Learned estimates of DFT results for known or invented materials:

We ran ML-HSE06 on a-Sc23.2Mg11.2Si3.7La3.3O58.5 (remark: a learned potential made the glass) and found that its predicted bandgap energy with band tails included is 5.12 eV.